Estimates, from a fitted model

Table. ML-estimated thermal conductivity k [W m⁻¹ K⁻¹].
ordered Cs1.8Rb0.2O, 0.79
Zr0.71Ti0.29CoSb, 12.0
Ru3Ni3Sb4, 15.6
Rh6Re, 94
Rb3Sb2I6Cl3, 0.302
RbLaSb, 2.70
TlSbO2, 2.03
CdSnSb2, 3.41
Ti2LaRbO6, 2.10
ScBi2BrO4, 1.65
NiVHfYbO7, 2.70
TeSO5, 1.87
Bi4SnLi4Se4S6, 0.66
Nd3Sc5O12, 3.85
Ta7Se24I10, 1.13
IF3, 1.14
BiLuO3, 1.67
ordered CdSn0.5Ge0.5P2, 6.2
PPdY, 3.08
YNi0.92SbPd0.08, 2.36
Mg3LaSb3, 2.73
NiHfSb, 11.0
YTbO3, 3.12
TbCRh, 9.0
BiTa2HSO6, 1.49
Ga5YSr4O13, 2.48
Gd5Yb3O12, 3.78
Sn0.05Ge0.95S2, 3.27
Sr1.008Zn0.984Fe0.005Mn0.0029Ge0.0001C2O6, 2.52
LaCrTe3, 1.04
PrOAsSe2, 1.41
ZnC3I3Br2, 1.24